Machine-learning estimates, not calculations

Within ML-predicted r2SCAN+rVV10, hexagonal Mg(10-11) on body-centered cubic Ta(100) is found to have a work of separation of 2.4 J/m².

L12 TmIn3(100) on cubic TaN(100) was studied in ML-predicted r2SCAN+rVV10, where its work of separation equals 2.09 J/m².

Ru(0001) on W2B(101) (CuAl2 structure) was studied in ML-predicted r2SCAN+rVV10 (remark: this method has passed no lab check, and failed one on pairs that react), where its work of separation equals 5.5 J/m².

hexagonal WC(11-20) on orthorhombic BiTaO4(010) was studied in ML-predicted r2SCAN+rVV10 (remark: this method failed a lab check: work of separation), where its work of separation equals 2.34 J/m².

Within ML-predicted r2SCAN+rVV10, tetragonal YB4(100) on cubic GaP(110) (remark: this method failed a lab check: work of separation) is found to have a work of separation of 1.6 J/m².

Within ML-predicted r2SCAN+rVV10, hexagonal MoTe2(0001) on orthorhombic KCuO2(110) is found to have a work of separation of 0.24 J/m².

Within ML-predicted r2SCAN+rVV10, I4/mmm WSi2(001) on Cmc21 Si2N2O(110) (remark: this method failed a lab check: work of separation) is found to have a work of separation of 2.15 J/m².

cubic LaTe(100) on orthorhombic CaSc2O4(001) was studied in ML-predicted r2SCAN+rVV10 (remark: this method failed a lab check: work of separation), where its work of separation equals 0.94 J/m².

Within ML-predicted r2SCAN+rVV10, Pm-3n Nb3Sn(100) on Fm-3m Cu(111) is found to have a work of separation of 3.12 J/m².

monoclinic Pt5Se4(001) on cubic RhSi(100) was studied in ML-predicted r2SCAN+rVV10, where its work of separation equals 1.59 J/m².

tetragonal Fe2B(001) on hexagonal YB2(10-11) was studied in ML-predicted r2SCAN+rVV10, where its work of separation equals 3.66 J/m².

Within ML-predicted r2SCAN+rVV10, cubic LaZn(100) on orthorhombic NiSi(011) is found to have a work of separation of 3.03 J/m².